Estimates for ideal, clean interfaces

ML-estimated r²SCAN+rVV10 run on Fm-3m InTe(100) on P4/mmm FeNi(100) finished: interfacial work of separation = 2.09 J m-2
ML-estimated r²SCAN+rVV10 run on hexagonal Zr₅Si₃(10-10) grown on cubic Rh(110) finished: interfacial work of separation = 5.23 J m-2
ML-estimated r²SCAN+rVV10 run on cubic NbC(100) grown on cubic Co₂FeAl(100) finished: interfacial work of separation = 3.22 J m-2
ML-estimated r²SCAN+rVV10 run on hexagonal Y₅Ge₃(0001) grown on cubic PdAs₂(111) finished: interfacial work of separation = 3.16 J m-2
ML-estimated r²SCAN+rVV10 run on cubic Lu₂Ti₂O₇(100) grown on cubic Gd₂Ti₂O₇(100) finished: interfacial work of separation = 1.66 J m-2
ML-estimated r²SCAN+rVV10 run on tetragonal ZrO₂(001) grown on tetragonal Sr₃Ti₂O₇(001) finished: interfacial work of separation = 0.93 J m-2
ML-estimated r²SCAN+rVV10 run on cubic Ag(111) grown on cubic GaAs(111)A (remark: this method failed a lab check: work of separation) finished: interfacial work of separation = 1.24 J m-2
ML-estimated r²SCAN+rVV10 run on hexagonal MoN(10-10) grown on tetragonal LaSF(001) (remark: this method failed a lab check: work of separation) finished: interfacial work of separation = 1.09 J m-2
ML-estimated r²SCAN+rVV10 run on cubic Pd₁₆S₇(110) grown on monoclinic Ga₄GeO₈(20-1) (remark: this method failed a lab check: work of separation) finished: interfacial work of separation = 0.82 J m-2
ML-estimated r²SCAN+rVV10 run on orthorhombic Li₂PdO₂(011) grown on orthorhombic BaZnOS(001) finished: interfacial work of separation = 0.36 J m-2
ML-estimated r²SCAN+rVV10 run on tetragonal Pd₄Se(100) grown on cubic LiBr(100) (remark: this method failed a lab check: work of separation) finished: interfacial work of separation = 0.79 J m-2
ML-estimated r²SCAN+rVV10 run on trigonal Sm₂O₂S(0001) grown on rhombohedral RbHoO₂(10-11) finished: interfacial work of separation = 0.56 J m-2